Q: What does ML-HSE06 with spin-orbit coupling give for Ag5As12Pd15 in Amm2?
A: The predicted energy gap is 0.0 eV.

Task: estimate the ML model of a learned potential result for amorphous Y57Si22Al21 oxide.
Answer: density 4.2 g/cm³

Q: What does ML-r2SCAN+rVV10 give for amorphous Sn0.47In0.47Mg0.06O1.7 (remark: a learned potential made the glass)?
A: The per-atom formation energy is -1.8 eV atom⁻¹.

Q: What does ML-r2SCAN give for the neutral Vac_Pt defect in YPtGe in I4_1md, No. 109 (Pt-rich chemical potentials)?
A: The formation enthalpy is 2.2 eV.